Machine-learning estimates, not calculations

Be on Hf's site next to Lu on Hf's site in HfO2 (space group Pca21) was studied in ML-HSE06 (remark: shallow levels aren't counted), where its -1/-3 ionization level above the VBM equals 1.84 eV.